LiZrTe2 (P-3m1) by ML-r²SCAN → Drude plasma frequency 3.4 eV
Mg4In3Fe8IrPt2 (P1) by ML-r²SCAN → Drude plasma frequency 3.6 eV
Y6ZnGa2 (Immm) by ML-r²SCAN → Drude plasma frequency 1.4 eV
CaCuMo3 (C2/m) by ML-r²SCAN → Drude plasma frequency 3.2 eV
La2PtGa4Sn3 (P-4m2) by ML-r²SCAN → Drude plasma frequency 3.9 eV
SrPt3Al5 (Cmcm) by ML-r²SCAN → Drude plasma frequency 4.4 eV
BaMg5Au2 (Immm) by ML-r²SCAN → Drude plasma frequency 5.0 eV
Y3Mg3Ag2Ga (I-4m2) by ML-r²SCAN → Drude plasma frequency 3.5 eV
Zn3HfPt4 (Pmma) by ML-r²SCAN → Drude plasma frequency 4.6 eV
Sr2CuIn4Al3 (P-4m2) by ML-r²SCAN → Drude plasma frequency 4.2 eV
ordered Y2TbTe0.5Se0.5 (P2/m) by ML-r²SCAN → Drude plasma frequency 2.1 eV
Zr6Sc6V3Cu2Ir10 (I-4m2) by ML-r²SCAN → Drude plasma frequency 2.3 eV
Cu5Sc (Cmmm) by ML-r²SCAN → Drude plasma frequency 5.8 eV
La3Sc3NiPI6 (Pmmm) by ML-r2SCAN+rVV10 → Drude plasma frequency 1.8 eV
Mn5Co8Ir2Si5 (I4/m) by ML-r²SCAN → Drude plasma frequency 3.2 eV
AlRu2O6 (P321) by ML-r²SCAN → Drude plasma frequency 1.0 eV